Predictions of a model fitted to DFT for known or invented materials:

ML-r2SCAN and r2SCAN+rVV10 run on ReHBr3Cl3 in P-1 finished: ε∞ = 5.42
ML-r2SCAN meta-GGA run on HgCo2S4 in Fd-3m finished: ε∞ = 14.0
ML-r2SCAN and r2SCAN+rVV10 run on LaBr3 in P63/m finished: ε∞ = 4.15
ML-HSE06 hybrid DFT run on UTi3TlSbO12 in Cc finished: ε∞ = 4.50
ML-HSE06 hybrid DFT run on MnFe2F6 in P21/c finished: ε∞ = 2.29
ML-r2SCAN and r2SCAN+rVV10 run on C6H8Cl2N2Pd in P2/c finished: ε∞ = 3.18
ML-r2SCAN meta-GGA run on Pt2SeS in P-4m2 finished: optical dielectric constant calculated with r2SCAN = 13.4
ML-r2SCAN+U and HSE06 run on V2In2O7 in I41/amd finished: ε∞ = 5.11
ML-r2SCAN meta-GGA run on MgSiN2 in Pna21 finished: ε∞ = 4.11
ML-r2SCAN meta-GGA run on Sr2ScTaO6 in P21/m finished: ε∞ = 4.35
ML-r2SCAN meta-GGA run on CaSb4O8 in P-1 finished: optical dielectric constant calculated with r2SCAN = 4.69
ML-r2SCAN meta-GGA run on AlGeAs in Imm2 finished: optical dielectric constant calculated with r2SCAN = 11.1
ML-r2SCAN meta-GGA run on Be6BCl3F12 in R3m finished: optical dielectric constant calculated with r2SCAN = 1.97
ML-r2SCAN meta-GGA run on Ag3Ga2AlTe6 in I-4 finished: ε∞ = 9.1
ML-r2SCAN+U and HSE06 run on Nb3Cr10Sb3P6O42 in R3 finished: ε∞ = 4.01
ML-HSE06 hybrid DFT run on Na3PO4 in Pmn21 finished: ε∞ = 2.15